amorphous GeO2–In2O3–MgO (76 mol% GeO2, 11.7 mol% In2O3, 12.3 mol% MgO)
functional: ML-r2SCAN+rVV10
remark: a learned potential made the glass
energy of formation from the elements: -1.8 eV/atom

amorphous Al2O3–B2O3–ZrO2 (55.8 mol% Al2O3, 21.2 mol% B2O3, 23 mol% ZrO2)
functional: ML-r2SCAN+rVV10
remark: a learned potential made the glass
energy of formation from the elements: -3.1 eV/atom

amorphous La71N10H19 (at.%, ρ = 2.288 g/cm³)
functional: ML-r2SCAN+rVV10
remark: a learned potential made the glass
energy of formation from the elements: -0.4 eV/atom

amorphous ZnO–HfO2–WO3–Ga2O3 (56.4 mol% ZnO, 31.8 mol% HfO2, 9.2 mol% WO3, 2.6 mol% Ga2O3)
functional: ML-r2SCAN+rVV10
remark: a learned potential made the glass
energy of formation from the elements: -2.5 eV/atom

amorphous Ag18Si51Te16S15 (at.%)
functional: ML-r2SCAN+rVV10
remark: a learned potential made the glass
energy of formation from the elements: 0.0 eV/atom

amorphous B25H38N37 (ρ = 2.405 g/cm³)
functional: ML-r2SCAN+rVV10
remark: a learned potential made the glass
energy of formation from the elements: -0.6 eV/atom

amorphous C26H13N5Si56 (ρ = 2.090 g/cm³)
functional: ML-r2SCAN+rVV10
remark: a learned potential made the glass
energy of formation from the elements: 0.2 eV/atom

amorphous SiO2–GeO2–Al2O3 (63.2 mol% SiO2, 31.6 mol% GeO2, 5.3 mol% Al2O3)
functional: ML-r2SCAN+rVV10
remark: a learned potential made the glass
energy of formation from the elements: -2.6 eV/atom